{"formula": "Zn2Mn2SbP3", "sg": "C2", "case": "T/K = 300", "xc": "ML-r2SCAN+rVV10", "heat-capacity-weighted phonon–phonon linewidth in per cent of frequency": 1.2}
{"formula": "AlGeCN", "sg": "P3m1", "case": "T/K = 300", "xc": "ML-r2SCAN", "heat-capacity-weighted phonon–phonon linewidth in per cent of frequency": 0.2}
{"formula": "SrMg5O6", "sg": "C2/m", "case": "T/K = 300", "xc": "ML-r2SCAN", "heat-capacity-weighted phonon–phonon linewidth in per cent of frequency": 5.4}
{"formula": "AlSbTe3", "sg": "P-3m1", "case": "T/K = 300", "xc": "ML-r2SCAN", "heat-capacity-weighted phonon–phonon linewidth in per cent of frequency": 2.7}